Q: What does ML-r2SCAN+rVV10 give for amorphous hafnium aluminum yttrium oxynitride (Hf₀.₄₅Al₀.₃Y₀.₂₅O₀.₆₉N₀.₆₉) (remark: a learned potential made the glass)?
A: The energy of formation is -2.6 eV per atom.

Task: estimate the ML-r2SCAN+rVV10 result for amorphous aluminum hafnium oxynitride (Al₀.₅₈Hf₀.₄₂O₀.₇₅₁N₀.₆₄) (remark: a learned potential made the glass).
Answer: energy of formation -2.5 eV per atom